Within ML-r2SCAN+rVV10 with HSE06 band edges, a film of Ca2V2O7(100) on tetragonal BaTiO3(100) is found to have a band offset VBM(Ca2V2O7) − VBM(BaTiO3) of -0.66 eV.

Within ML-r2SCAN+rVV10, two-layer TaOsTe4 (remark: this method failed a lab check) is found to have a reversible work of separation per unit interface area of 0.364 J m-2.

C4H4ILiO5 [No. 14] was studied in ML-r2SCAN+rVV10, where its predicted E_g equals 2.61 eV.

Within ML-r²SCAN, intermetallic VAgRh6 [No. 123] is found to have a predicted E_g of 0.00 eV.

CdBaSiS4 [No. 40] was studied in ML-r²SCAN, where its optical dielectric constant equals 4.54.

Within ML-r²SCAN, SrCu13 [Fm-3c] is found to have an electrical resistivity at 300 K of 5.5 micro-ohm cm.

Within ML-r2SCAN+rVV10, CdZnAs2 (cadmium zinc arsenide) [No. 29] (remark: without LO-TO splitting) is found to have a maximum zone-center phonon frequency (no LO-TO splitting) of 249 cm^-1.

Within ML-HSE06 + SOC, InxAl1−xN (x = 0.25)/Mg0.0625Cd0.0625Zn0.875O (substrate: Al0.25Ga0.75N(0001)) (remark: this method failed a lab check) is found to have a band offset CBM(Mg0.0625Cd0.0625Zn0.875O) − CBM(In0.25Al0.75N) of -0.53 eV.

Within an ML model of a dielectric-dependent hybrid + SOC, CaSnO3/SrTiO3 (substrate: SrZr0.75Ti0.25O3(001)) (remark: this method failed a lab check) is found to have a band offset CBM(SrTiO3) − CBM(CaSnO3) of -0.20 eV.

the a-SiO2/a-HfO2 interface with Pb–Gd oxide interlayer (cation ratio 75:25) was studied in ML-r²SCAN (remark: a learned potential made the glass; this method failed a lab check; the HfO2 is largely crystalline), where its V_t shift equals -0.796 V.

Within ML-r²SCAN, the (111) surface of Sc2Hf2O7 (scandium hafnium oxide) [No. 14] is found to have an ionization potential of 6.59 eV.

A dilute Zr solute in Ta [Im-3m] was studied in ML-r²SCAN, where its E_sol relative to the pure solute element equals 0.67 eV.

Within ML-r2SCAN+rVV10, monolayer MoSi2N4 on Nb2CS2 is found to have an unrelaxed work of separation W_sep of 0.33 J m-2.

Li8O13S3 [No. 226] was studied in ML-r²SCAN, where its compression modulus equals 53 GPa.

amorphous 85ZnO-15ZrO2 (mol%) was studied in ML-r2SCAN+rVV10 (remark: a learned potential made the glass), where its Young's modulus of elasticity equals 95 GPa.

CuY3SiSe7 [No. 173] was studied in ML-r²SCAN, where its static relative permittivity equals 16.1.

amorphous 28.9Al2O3-27.3Y2O3-43.8SiO2 (mol%) was studied in an ML model of a learned potential, where its mass density (ρ) equals 3.63 g/cc.

Ag5PO4Se [No. 43] was studied in ML-r²SCAN, where its r2SCAN-BTE orientationally averaged lattice thermal conductivity at 300 K in the isotopically pure limit equals 0.55 W/m-K.

The (01-1) surface of CuNaRbSi4O10 [No. 2] was studied in ML-r²SCAN, where its ionization potential equals 5.37 eV.

Within ML-r²SCAN, HfBiSrKO6 [No. 1] is found to have a shear modulus of 83 GPa.

SrBaH2F6 [No. 15] was studied in ML-HSE, where its predicted E_g equals 9.38 eV.

intermetallic SrMgCu2Zn [No. 119] was studied in ML-r²SCAN, where its predicted E_g equals 0.00 eV.

Within ML-r²SCAN, the V3Si/AlGaAs2(110) interface is found to have an interfacial energy of 1.10 J m-2.

CsGdS2 (cesium gadolinium sulfide) [No. 166] (at 300 K) was studied in ML-r2SCAN+rVV10, where its lattice thermal conductivity without isotope scattering equals 3.8 W/m-K.